film of PdAs₂ (100) [Pa3̄] on As₂O₅ (110) [P2₁2₁2₁]
functional: ML-r2SCAN+rVV10 with HSE06 band edges
remark: this method failed a lab check
n-type Schottky barrier height: 0.8 eV

film of Ti₃B₄ (001) [Immm] on SiC (100) [F4̄3m]
functional: ML-r2SCAN+rVV10 with HSE06 band edges
remark: this method failed a lab check
n-type Schottky barrier height: 0.4 eV

film of MoC (101̄0) [P6̄m2] on KMnF₃ (110) [Pm3̄m]
functional: ML-r2SCAN+rVV10 with HSE06 band edges
remark: this method failed a lab check
n-type Schottky barrier height: 3.0 eV

P21/c Pt5Se4(001) on F-43m ScPtBi(110)
functional: ML-r2SCAN+rVV10 with HSE06 band edges
remark: this method failed a lab check
n-type Schottky barrier height: 0.6 eV

film of TaAs (103) [I4₁md] on ZnF₂ (110) [P4₂/mnm]
functional: ML-r2SCAN+rVV10 with HSE06 band edges
remark: this method failed a lab check
n-type Schottky barrier height: 1.2 eV

film of Au (100) [Fm3̄m] on ZnF₂ (100) [P4₂/mnm], fit 2
functional: ML-r2SCAN+rVV10 with HSE06 band edges
remark: this method failed a lab check
n-type Schottky barrier height: 1.2 eV

film of ZrN (100) [Fm3̄m] on Zn₂V₂O₇ (110) [C2/m]
functional: ML-r2SCAN+rVV10 with HSE06 band edges
remark: this method failed a lab check
n-type Schottky barrier height: 0.3 eV

film of Nb₄AlC₃ (0001) [P6₃/mmc] on AlGaN₂ (010) [Pmc2₁] [wurtzite (10-10)]
functional: ML-r2SCAN+rVV10 with HSE06 band edges
remark: this method failed a lab check
n-type Schottky barrier height: 1.8 eV

film of TiAl₃ (112) [I4/mmm] on YF₃ (010) [Pnma]
functional: ML-r2SCAN+rVV10 with HSE06 band edges
remark: this method failed a lab check
n-type Schottky barrier height: 3.1 eV

film of Al (111) [Fm3̄m] on SrMoO₄ (101) [I4₁/a]
functional: ML-r2SCAN+rVV10 with HSE06 band edges
remark: this method failed a lab check
n-type Schottky barrier height: 0.5 eV

film of Ru (0001) [P6₃/mmc] on CuNbO₃ (021) [C2/m]
functional: ML-r2SCAN+rVV10 with HSE06 band edges
remark: this method failed a lab check
n-type Schottky barrier height: 0.7 eV

film of ZrTe (101̄0) [P6̄m2] on SrCaSi (100) [Pnma]
functional: ML-r2SCAN+rVV10 with HSE06 band edges
remark: this method failed a lab check
n-type Schottky barrier height: 0.8 eV

film of AlTi₄N₃ (0001) [P6₃/mmc] on ScAl₃N₄ (010) [Cm] [wurtzite (11-20)]
functional: ML-r2SCAN+rVV10 with HSE06 band edges
remark: this method failed a lab check
n-type Schottky barrier height: 1.8 eV

film of ZrIr₃ (100) [Pm3̄m] on AuBr (001) [P4₂/ncm]
functional: ML-r2SCAN+rVV10 with HSE06 band edges
remark: this method failed a lab check
n-type Schottky barrier height: 1.8 eV

film of NiSi₂ (110) [Fm3̄m] on BiVO₄ (010) [Pbcn]
functional: ML-r2SCAN+rVV10 with HSE06 band edges
remark: this method failed a lab check
n-type Schottky barrier height: 0.4 eV

Pm-3m TiTc(110) on P-4m2 InGaAs2(112) [zincblende (110)]
functional: ML-r2SCAN+rVV10 with HSE06 band edges
remark: this method failed a lab check
n-type Schottky barrier height: -0.2 eV

film of Co₂MnSi (110) [Fm3̄m] on LaGaO₃ (100) [Pnma]
functional: ML-r2SCAN+rVV10 with HSE06 band edges
remark: this method failed a lab check
n-type Schottky barrier height: 1.8 eV

film of TaMoN (001) [P4/nmm] on In₄Sn₃O₁₂ (001) [P1̄]
functional: ML-r2SCAN+rVV10 with HSE06 band edges
remark: this method failed a lab check
n-type Schottky barrier height: -0.6 eV

film of MoSi₂ (001) [I4/mmm] on Bi₂MgO₆ (110) [P4₂/mnm]
functional: ML-r2SCAN+rVV10 with HSE06 band edges
remark: this method failed a lab check
n-type Schottky barrier height: -0.9 eV

film of Ni₃Si (100) [Pm3̄m] on BeS (111)B [F4̄3m]
functional: ML-r2SCAN+rVV10 with HSE06 band edges
remark: this method failed a lab check
n-type Schottky barrier height: 1.7 eV

film of CoGa (110) [Pm3̄m] on MoSe₂ (0001) [P6₃/mmc]
functional: ML-r2SCAN+rVV10 with HSE06 band edges
remark: this method failed a lab check
n-type Schottky barrier height: 0.6 eV

film of Ca (111) [Fm3̄m] on Li₃NbO₄ (100) [I4̄3m]
functional: ML-r2SCAN+rVV10 with HSE06 band edges
remark: this method failed a lab check
n-type Schottky barrier height: 0.5 eV

P-6m2 WC(11-20) on C2/c Bi2Se3O10(110)
functional: ML-r2SCAN+rVV10 with HSE06 band edges
remark: this method failed a lab check
n-type Schottky barrier height: 1.7 eV

film of LaPb₃ (110) [Pm3̄m] on BaTiO₃ (110) [P4mm]
functional: ML-r2SCAN+rVV10 with HSE06 band edges
remark: this method failed a lab check
n-type Schottky barrier height: 0.0 eV